Surrogate-model predictions.

We ran ML-r2SCAN on IrNiC (iridium nickel carbide) (P-1) and found that its spectral reflectance R(λ) at 550 nm is 52.3 %. When V2Rh3Pt3 intermetallic (P-6m2) is calculated with ML-r2SCAN, the spectral reflectance R(λ) at 550 nm is 69.5 %. When Mo2Cu3Ir intermetallic (P63/mmc) is calculated with ML-r2SCAN, the spectral reflectance R(λ) at 550 nm is 62.7 %. We ran ML-r2SCAN on Sr3Au4In2Ga2 intermetallic (P-3m1) and found that its spectral reflectance R(λ) at 550 nm is 60.1 %. When SrRhLa4 intermetallic (Pmma) is calculated with ML-r2SCAN, the spectral reflectance R(λ) at 550 nm is 56.5 %. When IrZnAl4 intermetallic (I4/mcm) is calculated with ML-r2SCAN, the spectral reflectance R(λ) at 550 nm is 46.0 %. We ran ML-r2SCAN on Nb2ZrZn intermetallic (P2/m) and found that its spectral reflectance R(λ) at 550 nm is 57.7 %. When YRhGe (Cmcm) is calculated with ML-r2SCAN, the spectral reflectance R(λ) at 550 nm is 46.4 %. We ran ML-r2SCAN on Sr5Ca10ScAl2Si2 (I4/mmm) and found that its spectral reflectance R(λ) at 550 nm is 53.2 %. We ran ML-r2SCAN on Sm2PdP2 (P63/mmc) and found that its spectral reflectance R(λ) at 550 nm is 39.8 %. We ran ML-r2SCAN on BaTiIr2 intermetallic (Cmcm) and found that its spectral reflectance R(λ) at 550 nm is 48.4 %. When SrHf4 intermetallic (I4/mmm) is calculated with ML-r2SCAN, the spectral reflectance R(λ) at 550 nm is 49.2 %. We ran ML-r2SCAN on Mg2Pd9Te (magnesium palladium telluride) (P4/mmm) and found that its spectral reflectance R(λ) at 550 nm is 60.8 %. We ran ML-r2SCAN on MgAg5Ga (P4/mmm) and found that its spectral reflectance R(λ) at 550 nm is 84.0 %. When Ca2Co4AgIn3 (P42/mcm) is calculated with ML-r2SCAN, the spectral reflectance R(λ) at 550 nm is 58.1 %. When HgSnBi2 (Pmmn) is calculated with ML-r2SCAN, the spectral reflectance R(λ) at 550 nm is 78.2 %. We ran ML-r2SCAN on Mg5Al3Cu10Sn12 intermetallic (C2/m) and found that its spectral reflectance R(λ) at 550 nm is 67.6 %. We ran ML-r2SCAN+rVV10 on Ca2LiN (calcium lithium nitride) (P4/mmm) and found that its spectral reflectance R(λ) at 550 nm is 22.0 %. When ordered CaIn0.2Al0.8 (P4/mmm) is calculated with ML-r2SCAN, the spectral reflectance R(λ) at 550 nm is 59.2 %. When Ce2BiS (cerium bismuth sulfide) (R-3m) is calculated with ML-r2SCAN+rVV10, the spectral reflectance R(λ) at 550 nm is 36.9 %. We ran ML-r2SCAN on Mg7GaCu5SiSn5 (P3) and found that its spectral reflectance R(λ) at 550 nm is 58.2 %. When Sc15Zn2Ag4Pd3Pt6 (P4/mmm) is calculated with ML-r2SCAN, the spectral reflectance R(λ) at 550 nm is 38.4 %. When NiCu6Sn intermetallic (P63/mmc) is calculated with ML-r2SCAN, the spectral reflectance R(λ) at 550 nm is 65.1 %. We ran ML-r2SCAN on BaZnGa2 intermetallic (R-3m) and found that its spectral reflectance R(λ) at 550 nm is 46.0 %.